ML-DFT (r2SCAN) gives Sn at infinite dilution in In in I4/mmm a ΔH_sol (elemental solute reference) of 0.41 eV.
ML-DFT (r2SCAN) predicts that W at infinite dilution in body-centered cubic Nb has a ΔH_sol (elemental solute reference) of -0.05 eV.
ML-DFT (r2SCAN) gives Mo at infinite dilution in bcc Ta a ΔH_sol (elemental solute reference) of -0.34 eV.
ML-DFT (r2SCAN) gives Ru at infinite dilution in bcc Mo a ΔH_sol (elemental solute reference) of 0.60 eV.